Estimates, from a fitted model

compound | ML-estimated fundamental gap [electron volts]
SrNClO3 (Pnma) | 4.4
Mg<sub>0.01</sub>Zn<sub>0.99</sub>SiN<sub>2</sub> | 4.6
Cs<sub>3</sub>Nb<sub>9</sub>TeC<sub>3</sub>O<sub>32</sub> | 3.4
ErAgOs<sub>3</sub>Se<sub>8</sub> | 0.62
Mg<sub>4</sub>Ti<sub>2</sub>B<sub>6</sub>O<sub>11</sub> | 2.4
AgSb<sub>0.54</sub>In<sub>0.46</sub>Se<sub>2</sub> | 0.9
Al0.13Cd0.87Sb0.1Te0.9 | 1.4
K<sub>0.6</sub>Cs<sub>0.4</sub>Cl | 8.2